1. PbMn2O6 in P-31m: ML-r²SCAN+U K_0 185 GPa
2. Sc2Pd2Si3(0 1 0) in Cmcm: ML-PBEsol E_vac − E_F 4.23 eV
3. AlSe2 in P1, Al vacancy defect: ML-r²SCAN+rVV10 with HSE06 band edges (remark: further charges may be stable) (0/-) level relative to the valence band maximum 0.52 eV
4. SrMg2Bi2 in P1, Bi self-interstitial: ML-HSE06 (remark: further charges may be stable) (+/0) level relative to the valence band maximum 0.45 eV
5. TiOCl2 in Cmc21: ML-HSE06 estimated band gap 3.48 eV
6. SrLa7Al6Ga2(2 0 1) in P213: ML-r2SCAN E_vac − E_F 3.04 eV
7. SrSnxTi1−xO3 (x = 0.25)/KxNa1−xNbO3 (x = 0.5) interface grown on Sr0.5Pb0.5HfO3(001): an ML model of a dielectric-dependent hybrid + SOC (remark: this method failed a lab check) E_c(K0.5Na0.5NbO3) - E_c(SrSn0.25Ti0.75O3) -0.61 eV
8. β-Al1.5In0.25Ga0.25O3/β-Al0.25In0.5Ga1.25O3 interface grown on β-AlIn0.25Ga0.75O3(010): an ML model of a dielectric-dependent hybrid + SOC (remark: this method failed a lab check) E_v(β-Al1.5In0.25Ga0.25O3) - E_v(β-Al0.25In0.5Ga1.25O3) -0.36 eV
9. Yb3ScAlZn2In12 in P3m1: ML-r2SCAN (remark: without LO-TO splitting) highest Γ-point phonon frequency 228 1/cm
10. NiPtSb2 in P-6m2: ML-r2SCAN estimated band gap 0.00 eV
11. Fr2RaAm2O7 in P-4: ML-r2SCAN (remark: without LO-TO splitting) highest Γ-point phonon frequency 648 1/cm
12. LaAlSi2S6 in R3: ML-r2SCAN formation enthalpy -1.19 eV atom⁻¹
13. CuSc7O12 in R3, for T = 300 K: ML-r2SCAN lattice contribution to thermal conductivity in the isotopically pure limit 7.8 W/m·K
14. bilayer of NbPS3: ML-r²SCAN+rVV10 (remark: this method failed a lab check) work of adhesion 0.283 J m⁻²
15. Al15V2Zn8WO35 in R-3m: ML-r²SCANh formation enthalpy -2.78 eV atom⁻¹
16. interface between LaPd3 and Si(100): ML-r²SCAN with HSE06 band edges (remark: this method failed a lab check) E_c − E_F at the interface 0.47 eV
17. ordered Zr0.125Ti0.875O2(1 1 -2) in C2/m, from the bulk band edges: ML-r2SCAN ionisation energy 7.37 eV
18. LiMoSb2O8(1 5 1) in Cmmm: ML-r²SCAN+U+rVV10 ionisation energy 6.65 eV
19. amorphous Ta0.9Lu0.1O2.4 on GaN: ML-r²SCAN with hybrid band edges (remark: a learned potential made the glass; this method failed a lab check) E_c(Ta0.9Lu0.1O2.4) - E_c(GaN) 1.33 eV
20. GdSn2TaV8O28 in P-1: ML-r2SCAN K_0 32.8 GPa
21. beta-SnB4O7, Al dopant on a Sn site: ML-r²SCAN with HSE06 band edges (remark: further charges may be stable) (0/-) level relative to the valence band maximum 4.00 eV
22. ordered ZnS0.8Se0.2 in R3m: ML-HSE06 estimated band gap 2.91 eV
23. bilayer SrI2: ML-r²SCAN+rVV10 (remark: this method failed a lab check) work of adhesion 0.180 J m⁻²
24. BaDy2NiO5 in Immm: ML-r²SCAN+U (remark: without LO-TO splitting) highest Γ-point phonon frequency 748 1/cm